Formula & Space group & Method & Remark & Result \\
\hline
largely disordered Tc3Al on amorphous HfO2 with 4.5 O/nm² between them & - & ML-DFT (r2SCAN) & a learned potential made the glass & unrelaxed work of separation 2.84 J/m² \\
LiNaSiB$_{3}$ & No. 152 & ML-hybrid DFT (HSE06) & - & predicted band gap 2.15 eV \\
CsPO2F2 & Pnma & ML-DFT (r2SCAN) & without LO-TO splitting & top optical phonon 1292 cm⁻¹ \\
AgNi$_{9}$Al$_{8}$ & No. 44 & ML-DFT (r2SCAN) & - & plasma frequency 5.06 eV \\